ML-r²SCAN gives a dilute Sn solute in Sr in P63/mmc a solution energy relative to the elemental solute of -1.3 eV.
ML-r²SCAN+rVV10 predicts that the MgTiO3(10−14)/Be(0001) interface (remark: this method failed a lab check) has a work of separation of 1.0 J/m2.
ML-r²SCAN gives SrRuIrSi2 in I-4m2, no. 119 a modulus of elasticity in shear of 76 GPa.
ML-r²SCAN gives CaGdPt in Pnma, no. 62 an unscreened plasma frequency of 2.4 eV.
ML-r²SCAN predicts that LiAl2O2(AsO4) in C2, no. 5 has a formation energy of -2.5 eV per atom.
ML-r²SCAN gives a-Al2O3-MgO-La2O3 (34.6 mol% Al2O3 and 15.8 mol% La2O3, balance MgO) (remark: a learned potential made the glass) an estimated band gap Eg including band-tail states of 3.9 eV.
ML-r²SCAN gives BaPdIn2 in Cmcm an average linear thermal expansion coefficient at room temperature of 18 ppm/K.
ML-r²SCAN with hybrid band edges gives the a-Pr2O3/GaAs interface (remark: a learned potential made the glass; this method failed a lab check; 4f levels left out) a conduction-edge offset (Pr2O3 minus GaAs) of 1.7 eV.
ML-HSE06 + SOC gives Cd0.125Zn0.875O/In0.1875Ga0.8125N on GaN(0001) (remark: this method failed a lab check) a conduction band offset ΔEc (positive if lower in Cd0.125Zn0.875O) of 0.1 eV.
ML-RPBE gives the (110) surface of CeRu2Cu2Al in Cmmm, no. 65 a hydrogen adsorption energy calculated with the RPBE functional of -0.7 eV.
ML-HSE gives Mo3I8 in P21/c, no. 14 an estimated band gap Eg of 2.3 eV.
ML-HSE06 + SOC gives the Al0.3125Ga0.6875As0.75P0.25–In0.5Al0.0625Ga0.4375As0.3125P0.6875 heterointerface, pseudomorphic on GaAs(001) (remark: this method failed a lab check) a conduction band offset ΔEc (positive if lower in Al0.3125Ga0.6875As0.75P0.25) of -0.3 eV.